Estimates for ideal, clean interfaces

the Be(0001) (P6$_{3}$/mmc)/YbIn(110) (Pm$\bar{3}$m) interface was studied in ML-predicted r2SCAN+rVV10, where its interface separation energy equals 2.25 J m⁻².
Within ML-predicted r2SCAN+rVV10, Im-3m Cr(111) on Pm-3m TiRu(111) is found to have an interface separation energy of 5.77 J m⁻².
Within ML-predicted r2SCAN+rVV10, F-43m BeTe(111)B on R-3m RbTmS2(0001) is found to have an interface separation energy of 0.52 J m⁻².
the Co(100) (Fm$\bar{3}$m)/SiO$_{2}$(101) (P4$_{1}$2$_{1}$2) interface was studied in ML-predicted r2SCAN+rVV10 (remark: this method failed a lab check: work of separation), where its interface separation energy equals 1.76 J m⁻².